Within ML-r²SCAN+rVV10 shifted to the HSE06 gap, Sr5As2O2 in Ima2 is found to have a refractive index for 589 nm light polarised parallel to the c-axis of 2.77.
the cobalt tantalum titanium oxide CoTaTi2O8 in P2_12_12 was studied in ML-r²SCAN+U shifted to the HSE06 gap, where its refractive index for 589 nm light polarised parallel to the c-axis equals 2.44.
sodium metaniobate in P4mm was studied in ML-r²SCAN shifted to the HSE06 gap, where its refractive index for 589 nm light polarised parallel to the c-axis equals 2.06.
the cesium lithium uranium bromide CsLiUBr6 in P-31c was studied in ML-r²SCAN+U shifted to the HSE06 gap, where its refractive index for 589 nm light polarised parallel to the c-axis equals 1.73.
Within ML-r²SCAN+U shifted to the HSE06 gap, BaMn2F6 in P-31m is found to have a refractive index for 589 nm light polarised parallel to the c-axis of 1.47.
the copper nickel chloride CuNi2Cl6 in P4_2/mnm was studied in ML-r²SCAN+U shifted to the HSE06 gap, where its refractive index for 589 nm light polarised parallel to the c-axis equals 2.04.
Within ML-r²SCAN shifted to the HSE06 gap, rubidium stannate in Cmcm is found to have a refractive index for 589 nm light polarised parallel to the c-axis of 1.79.
Within ML-r²SCAN+rVV10 shifted to the HSE06 gap, the potassium manganese iodide K4MnI6 in P4/mnc is found to have a refractive index for 589 nm light polarised parallel to the c-axis of 1.90.
Within ML-r²SCAN+rVV10 shifted to the HSE06 gap, RbCuThO3 in Cmcm is found to have a refractive index for 589 nm light polarised parallel to the c-axis of 1.94.
CsCdZnCl5 in C2/c was studied in ML-r²SCAN+rVV10 shifted to the HSE06 gap, where its refractive index for 589 nm light polarised parallel to the c-axis equals 1.75.
Within ML-r²SCAN shifted to the HSE06 gap, K3EuSb2O6 in P-3m1 is found to have a refractive index for 589 nm light polarised parallel to the c-axis of 1.80.
Within ML-r²SCAN+rVV10 shifted to the HSE06 gap, the sodium thallium lithium chloride Na2TlLiCl6 in R3 is found to have a refractive index for 589 nm light polarised parallel to the c-axis of 1.84.
K2RbAgBr4O12 in P1 was studied in ML-r²SCAN shifted to the HSE06 gap, where its refractive index for 589 nm light polarised parallel to the c-axis equals 1.74.
Within ML-r²SCAN+rVV10 shifted to the HSE06 gap, Ga7Ge7Sb7Se15S in P6_3mc is found to have a refractive index for 589 nm light polarised parallel to the c-axis of 3.78.
Within ML-r²SCAN shifted to the HSE06 gap with spin–orbit coupling, MgZrSb2Bi2 in I-42d is found to have a refractive index for 589 nm light polarised parallel to the c-axis of 4.36.
Within ML-r²SCAN+U+rVV10 shifted to the HSE06 gap, the cesium lead manganese bromide Cs2PbMnBr6 in P2_1/c is found to have a refractive index for 589 nm light polarised parallel to the c-axis of 2.04.
FeWO(VO4)2 in P4/ncc was studied in ML-r²SCAN+U shifted to the HSE06 gap, where its refractive index for 589 nm light polarised parallel to the c-axis equals 2.39.
MnPtSO6 in P-31c was studied in ML-r²SCAN+U shifted to the HSE06 gap, where its refractive index for 589 nm light polarised parallel to the c-axis equals 2.15.
Within ML-r²SCAN+U shifted to the HSE06 gap, the barium manganese tin fluoride BaMnSnF6 in P3 is found to have a refractive index for 589 nm light polarised parallel to the c-axis of 1.69.
Within ML-r²SCAN+U shifted to the HSE06 gap, ferric niobate in I-4m2 is found to have a refractive index for 589 nm light polarised parallel to the c-axis of 2.33.
the sodium lithium bromide NaLi2Br3 in I4/mmm was studied in ML-r²SCAN+rVV10 shifted to the HSE06 gap, where its refractive index for 589 nm light polarised parallel to the c-axis equals 1.82.
Within ML-r²SCAN+U shifted to the HSE06 gap, the magnesium manganese oxide MgMnO3 in R-3 is found to have a refractive index for 589 nm light polarised parallel to the c-axis of 2.27.
Within ML-r²SCAN+U shifted to the HSE06 gap, Cs2VNb6Cl18 in R-3 is found to have a refractive index for 589 nm light polarised parallel to the c-axis of 2.19.
Within ML-r²SCAN shifted to the HSE06 gap, Sc2GeS4 in Ama2 is found to have a refractive index for 589 nm light polarised parallel to the c-axis of 3.23.